Machine-learning estimates for materials that may not exist (not simulated directly).

AgBa₂O₄Sc in #127 by ML-r2SCAN → bulk modulus K 91 GPa
H2SO3 in P21/c by ML-r2SCAN+rVV10 → bulk modulus K 17 GPa
Ag₄Sc₃Y in #123 by ML-r2SCAN → bulk modulus K 83 GPa
La4C2TeSe in P-6m2 by ML-r2SCAN → bulk modulus K 75 GPa